Rough figures, taken from calculations and perturbed at random.

In this work, the CBO (second layer relative to the first layer) for the junction between InₓAl₁₋ₓP (x = 0.75) and InP on InP(110) at the approximate HSE06+SOC level is -0.4 eV.
In approximate HSE06+SOC, the CBO (second layer relative to the first layer) associated with the junction between Ge and In₀.₁₂₅Al₀.₃₇₅Ga₀.₅As on Ge(110) (remark: this method failed a lab check: barrier for electrons) is about 0.37 eV.
Modelling the junction between InₓAl₁₋ₓP (x = 0.9375) and InAs₁₋ₓPₓ (x = 0.5625) on InP(001) with approximate HSE06+SOC, one finds that the CBO (second layer relative to the first layer) is about -0.2 eV.
The approximate dielectric-dependent hybrid+SOC CBO (second layer relative to the first layer) for the junction between KₓAg₁₋ₓTaO₃ (x = 0.5) and K₀.₅Na₀.₅Ta₀.₂₅Nb₀.₇₅O₃ on PbSn₀.₅Ti₀.₅O₃(001) (remark: this method failed a lab check: barrier for electrons) is about -0.7 eV.
With the approximate HSE06+SOC functional, the CBO (second layer relative to the first layer) for In0.375Ga0.625As0.625P0.375/GaAs0.9375P0.0625 on GaAs0.9375P0.0625(001) works out to 0.16 eV.
Going by approximate HSE06+SOC, the CBO (second layer relative to the first layer) for AlAs/Al0.5Ga0.5As0.6875P0.3125 on GaAs(001) should be about -0.02 eV.
For a system consisting of the junction between InₓGa₁₋ₓAs (x = 0.5) and InAs₁₋ₓPₓ (x = 0.5625) on InP(001), the approximate HSE06+SOC CBO (second layer relative to the first layer) is 0.0 eV.
Entry for the junction between AlAs and AlₓGa₁₋ₓAs (x = 0.1875) on GaAs(001): approximate HSE06+SOC CBO (second layer relative to the first layer) = 0.03 eV.
The approximate HSE06+SOC prediction for the CBO (second layer relative to the first layer) of the junction between In₀.₁₂₅Al₀.₈₇₅As₀.₅₆₂₅Sb₀.₄₃₇₅ and In₀.₃₁₂₅Al₀.₆₈₇₅As₀.₅₆₂₅Sb₀.₄₃₇₅ on InP(001) is -0.16 eV.
We report the approximate dielectric-dependent hybrid+SOC CBO (second layer relative to the first layer) for the junction between LaGaO₃ and SrHfₓGe₁₋ₓO₃ (x = 0.25) on LaAlO₃(001) (remark: this method failed a lab check: barrier for electrons) as about -0.8 eV.
